Estimates for ideal, clean interfaces

estimated r²SCAN+rVV10 gives rock-salt HoS(100) with a tetragonal Hf2Si(211) overlayer a work of separation of 1.7 J/m².